CsMnLaBr6 in P-31c; ML-r2SCAN+rVV10 shifted to the HSE06 gap; index of refraction at 589 nm for light polarized perpendicular to the c-axis 1.77
SnMn2Zr2SrTe6 in Cm; ML-HSE06; estimated Eg^SOC 0.52 eV